Machine-learning estimates for known or invented materials (not first-principles results)

single-layer titanium trisulfide in contact with CuZn (110) by ML-r2SCAN+rVV10 → unrelaxed separation energy per unit area 0.7 J m⁻²
MgYLiF6 in No. 149 by ML-HSE06 hybrid DFT → predicted VBM–CBM gap 9.9 eV
amorphous hafnium oxide–crystalline AlOs interface by ML-r2SCAN meta-GGA (remark: a learned potential made the glass; this method failed a lab check) → effective work function of the metal on the dielectric 4.1 eV
Mg5SrAs4 in No. 164, (0001) facet, from the bulk band edges by ML-HSE06 hybrid DFT → IP 4.0 eV
YAg (100) grown on titanium carbide (100), coincidence cell 2 by ML-r2SCAN+rVV10 (remark: this method failed a lab check) → interface separation energy 2.6 J m⁻²
CdMgSe (Cd fraction 0.0625)/aluminum arsenide heterojunction on a (110) In0.3125Ga0.6875P substrate by ML-HSE06 with spin–orbit coupling (remark: this method failed a lab check) → valence-band offset (first layer minus the second layer) -1.3 eV
barium fluoride (110) grown on AgScSe2 (0001) by ML-r2SCAN+rVV10 (remark: this method failed a lab check) → interface separation energy 0.7 J m⁻²
Zn5SiNi2Pd2 in No. 8 by ML-r2SCAN meta-GGA → shear modulus G 45 GPa
Au3SrBa3 in No. 11 by ML-r2SCAN meta-GGA → predicted VBM–CBM gap 0.0 eV
ThNi2 (10-11) grown on Si2CN4 (100) by ML-r2SCAN+rVV10 (remark: this method failed a lab check) → interface separation energy 2.1 J m⁻²
NiLa3Si3 in No. 44 by ML-r2SCAN meta-GGA → intraband plasma frequency 2.0 eV
MoZr in No. 198, (110) facet by ML-r2SCAN meta-GGA → workfunction 3.8 eV
AlGaP (Al fraction 0.6875)/AlAsP (P fraction 0.4375) heterojunction on a (001) InP substrate by ML-HSE06 with spin–orbit coupling (remark: this method failed a lab check) → conduction-band offset (second layer minus the first layer) 0.1 eV
Ga4RuNi2Sr in No. 166 by ML-r2SCAN meta-GGA → intraband plasma frequency 3.9 eV
amorphous Y49Ge39Al12 oxide by an ML model of a learned potential → ρ 4.4 g/cc
YGa0.25Sc0.75O3/Ba0.5Ca0.5Zr0.25Hf0.75O3 heterojunction on a (001) SrZr0.75Sn0.25O3 substrate by an ML model of a dielectric-dependent hybrid with spin–orbit coupling (remark: this method failed a lab check) → valence-band offset (first layer minus the second layer) 0.6 eV